Machine-learned estimates follow: all values approximate what the named method would give, and none is a calculation or measurement. Some random noise has been added.

ML-estimated HSE06 predicts the binding energy E_b (neutral defects, isolated defects minus complex) for interstitial Fe next to interstitial Na in diamond cubic Si (Fd-3m) to be 0.9 eV.
For the neutral-interstitial binding energy of interstitial fluorine added to a dopant-vacancy complex of composition Sn4V in diamond cubic Si, ML-estimated HSE06 yields 1.28 eV.
If ML-estimated HSE06 is used for the Cu_i–Ti_i pair in germanium (Ge), the resulting binding energy of the complex (positive = bound) for neutral pair from neutral constituents is 0.7 eV.
The ML-estimated HSE06 association energy (neutral defects, energy cost of separating the pair) for Mo on Si's site next to S on Si's site in diamond cubic Si (Fd-3m) is about 1.9 eV.
At the ML-estimated HSE06 level, the binding energy (neutral defects, positive = bound) for a N substitutional on Ge adjacent to a Zr substitutional on Si (NGe–ZrSi) in zinc-blende SiGe (No. 216, an ordered alloy) is 2.8 eV.
If ML-estimated HSE06 is used for interstitial nitrogen bound to a dopant-vacancy complex of composition C3V in diamond cubic Si (Fd$\bar{3}$m), the resulting interstitial binding energy (relative to the existing neutral cluster and a distant neutral interstitial, positive if bound) is 2.0 eV.
The ML-estimated HSE06 pair binding energy (neutral defects, positive if bound) for a pair made of an Ag substitutional and a B interstitial in Ge is about 2.4 eV.
For the Ga<sub>Ge</sub>–Fe<sub>Ge</sub> pair in α-Ge, the ML-estimated HSE06 E<sub>bind</sub> (positive if bound) for neutral pair from neutral constituents is about -0.18 eV.
Within the ML-estimated HSE06 approximation, the association energy for neutral pair from neutral constituents (> 0 is attractive) for Mn on Si's site next to vanadium on Si's site in diamond cubic Si (Fd-3m) takes the value 3.0 eV.
The ML-estimated HSE06 number for the association energy (positive means attraction) for neutral pair from neutral constituents of O on Ge's site next to Ta on Ge's site in diamond-cubic Ge (Fd-3m) is 2.9 eV.
Modelling interstitial chlorine attached to a dopant-vacancy complex of composition GeV in diamond cubic Si (Fd-3m) (remark: all defects neutral) with ML-estimated HSE06, one finds that the interstitial-to-cluster binding energy is 4.0 eV.
Here the interstitial detachment energy (cost of moving the added interstitial far from the cluster, all species neutral) for the Al_i defect attached to a vacant site bordered by three N in substitutional positions in diamond cubic elemental silicon is given by ML-estimated HSE06 as about 2.7 eV.
[ML-estimated HSE06] The association energy (isolated defects minus complex) for neutral pair from neutral constituents for the complex formed by an Ag interstitial defect and an Au interstitial defect in diamond cubic elemental silicon is about 1.21 eV.
For the binding energy (positive if they attract) (between neutral defects) of H on Si's site next to interstitial W in diamond cubic Si (Fd-3m), ML-estimated HSE06 yields about 2.99 eV.
Here the pair binding energy for neutral defects (> 0 is attractive) for interstitial Nb next to interstitial Zn in diamond cubic Si (Fd-3m) is given by ML-estimated HSE06 as 1.3 eV.
The incremental binding energy (separate cluster and interstitial minus the combined complex, all neutral) for an extra niobium atom between lattice sites trapped by a vacancy whose nearest neighbours include three Sb in silicon, according to ML-estimated HSE06, is about 2.0 eV.
The ML-estimated HSE06 value of the pairing energy (isolated defects minus complex) for neutral defects for a defect pair of Ba incorporated on the Ge sublattice and a Nb interstitial defect (Ba_Ge–Nbᵢ) in zinc-blende Si₀.₅Ge₀.₅ (F-43m, No. 216, ordered mixed crystal) is 2.4 eV.
